Formula, Symmetry, System, Method, Remark, Result
monoclinic Nb3MnO8, "Cm, No. 8", -, ML-r2SCAN+U, without LO-TO splitting, highest optical phonon frequency at Γ 859 cm⁻¹
hexagonal CdK6Te4, "P63mc, No. 186", -, ML-r2SCAN+rVV10, -, modulus of rigidity (G) 7.3 GPa
monoclinic Ga11LaBa2O20, "Cm, No. 8", -, ML-r2SCAN+rVV10, -, effective mass of electrons 0.36 m_0
a-Ti0.57Ba0.43O1.57, -, -, ML-r2SCAN+rVV10, a learned potential made the glass, density (d) 4.58 g/cm3
triclinic C10H10Cl2S2, "P-1, No. 2", -, ML-r2SCAN+rVV10, -, hole mass 5.0 m_0
lead titanate/YIn0.5Sc0.5O3 heterojunction on Ca0.5Pb0.5Zr0.5Sn0.5O3(001), -, -, an ML model of a dielectric-dependent hybrid + SOC, this method failed a lab check, valence band offset Ev(PbTiO3) − Ev(YSc0.5In0.5O3) 1.15 eV
monoclinic VKS5, "P21/c, No. 14", -, ML-r²SCAN, -, effective mass of electrons 7.0 m_0
YScO2Se, P21/m, "Fe on Sc's site, in the growth that favours it most", ML-r2SCAN with HSE06 band edges, further charges may be stable, midgap formation energy 1.19 eV
"Fm-3m Cs2TeCl6(110) on P-421m BaS3(100), fit 2", -, -, ML-r2SCAN+rVV10 with HSE06 band edges, -, valence band offset Ev(Cs2TeCl6) − Ev(BaS3) -1.49 eV
tetragonal MoAl5GaBa4O16, "I-4m2, No. 119", -, ML-r²SCAN, -, predicted band gap 3.90 eV
AuGa6, Cmcm, -, ML-r²SCAN, -, B0 70 GPa
orthorhombic Sc5La5Cs2Si2Ge2Te8, "Immm, No. 71", -, ML-r²SCAN, -, predicted band gap 0.00 eV